# Machine-learning estimates for known or invented materials (not first-principles results)

ML-r2SCAN+rVV10 run on a-Ti0.58B0.29Si0.13O1.09N0.51 (remark: a learned potential made the glass) finished: density = 3.38 g/cm³
ML-LDA run on LiHo2Te4(10-17) surface [R-3m, no. 166] finished: WF = 5.31 eV
ML-r2SCAN run on Hf2V8N3O9 [Cmmm, no. 65], Vac_N^{0}, N-rich conditions finished: formation energy E_f = 3.23 eV
ML-HSE06 run on amorphous Ge22Ga19S50Se9 (remark: a learned potential made the glass) finished: predicted Eg excluding tail states = 2.67 eV
ML-r2SCAN run on BiAl3O6 [R-3, no. 148] finished: modulus of elasticity in shear = 97 GPa
ML-r2SCAN+rVV10 run on amorphous Ag42B40Sr18 oxide (remark: a learned potential made the glass) finished: density = 5.05 g/cm³
ML-r2SCAN with hybrid band edges run on 4H-SiC covered by a-Ga0.6Al0.4O1.5 (remark: a learned potential made the glass; this method failed a lab check) finished: electron tunneling barrier = -0.46 eV
ML-r2SCAN+rVV10 run on a-S49Te28Ge23 (remark: a learned potential made the glass) finished: energy of formation = -0.14 eV atom⁻¹